{"compound": "orthorhombic AgGdGeO4", "space_group": "Pnma, orthorhombic", "method": "ML-r²SCAN+U", "shear modulus [GPa]": 35.9}
{"compound": "In0.3125Al0.6875As/AlAs0.75Sb0.25 on GaAs(001)", "method": "ML-HSE06 + spin-orbit coupling", "remark": "this method failed a lab check", "hole barrier from the first layer into the second [eV]": -0.20}
{"compound": "monoclinic Hg4CdAs2I4", "space_group": "P2_1, monoclinic", "method": "ML-HSE06", "predicted band gap [eV]": 1.97}
{"compound": "monoclinic Cu2MnGeTeS3", "space_group": "Cm, monoclinic", "system": "S monovacancy, under the most favorable growth conditions for the defect", "method": "ML-r²SCAN with HSE06 band edges", "remark": "further charges may be stable", "formation energy with Fermi level in mid gap [eV]": 1.33}
{"compound": "trigonal C13H14N2O3", "space_group": "P-3, trigonal", "method": "ML-r²SCAN+rVV10", "shear modulus [GPa]": 5.9}
{"compound": "Sr3In(AlO3)3", "space_group": "R-3", "method": "ML-r²SCAN", "remark": "without LO-TO splitting", "top optical phonon [cm-1]": 895}
{"compound": "hexagonal Be9O6As2", "space_group": "P6_3/mmc, hexagonal", "method": "ML-r²SCAN", "electronic permittivity by r2SCAN": 4.56}
{"compound": "hexagonal ScC6As", "space_group": "P6_3mc, hexagonal", "system": "(21-30)-oriented surface", "method": "ML-r²SCAN", "ionization energy [eV]": 5.69}
{"compound": "film of Ir (111) on PbF2 (110) (fluorite type)", "method": "ML-r²SCAN+rVV10 with HSE06 band edges", "electron barrier [eV]": 2.93}
{"compound": "Na7Ga8Hg7Te21Se", "space_group": "P1", "system": "(001) surface", "method": "ML-r²SCAN", "ionization energy [eV]": 5.09}
{"compound": "C6H11Cl5OZr", "space_group": "P-1", "system": "(001) surface, from the bulk band edges", "method": "ML-r²SCAN", "ionization energy [eV]": 7.15}
{"compound": "crystalline NiRe–Al2O3 interface, interfacial oxygen 7 nm⁻²", "method": "ML-r²SCAN", "remark": "a learned potential made the glass", "unrelaxed work of separation [J/m²]": 1.56}
{"compound": "monoclinic Gd8Ho4Ta3PO28", "space_group": "C2/m, monoclinic", "method": "ML-HSE06", "remark": "4f levels left out", "predicted band gap [eV]": 5.10}
{"compound": "CuGaSe2 (110) with a CuRhO2 (10-14) overlayer", "method": "ML-r²SCAN+rVV10 with HSE06 band edges", "valence offset (film less substrate) [eV]": -0.39}
{"compound": "triclinic HfSc3ON3", "space_group": "P1, triclinic", "method": "ML-r²SCAN", "predicted band gap [eV]": 0.00}
{"compound": "hexagonal Ta28Ga3As9C14", "space_group": "P6_3/mmc, hexagonal", "method": "ML-r²SCAN", "phonon-limited resistivity at 300 K [μΩ cm]": 70}
{"compound": "orthorhombic AsB4", "space_group": "Cmc2_1, orthorhombic", "method": "ML-HSEsol", "electronic permittivity": 7.67}
{"compound": "a-Ta0.58Si0.33Zn0.09O1.66N0.36", "method": "ML-r²SCAN+rVV10", "remark": "a learned potential made the glass", "Young's modulus [GPa]": 100}
{"compound": "hexagonal Hf", "space_group": "P6_3/mmc, hexagonal", "system": "dilute Cr dopant", "method": "ML-r²SCAN", "heat of solution from its element [eV]": 0.82}
{"compound": "rhombohedral La3SbO6", "space_group": "R-3, rhombohedral", "method": "ML-r²SCAN+U", "hole mass [m_e]": 3.9}
{"compound": "rhombohedral K4Ta4SO7F8", "space_group": "R-3m, rhombohedral", "method": "ML-HSE06", "predicted band gap [eV]": 4.00}
{"compound": "tetragonal Sr2TiRh4As3", "space_group": "P-4m2, tetragonal", "method": "ML-r²SCAN", "energy of formation [eV/atom]": -0.90}
{"compound": "Pt", "space_group": "Fm-3m", "system": "dilute Se solute", "method": "ML-r²SCAN", "heat of solution from its element [eV]": 1.38}
{"compound": "junction between In0.3125Ga0.6875As0.75Sb0.25 and InAsP (P content 56.25%), strained to Zn0.4375Cd0.5625Se (110)", "method": "ML-HSE06 + spin-orbit coupling", "remark": "this method failed a lab check", "electron barrier from the first layer into the second [eV]": 0.01}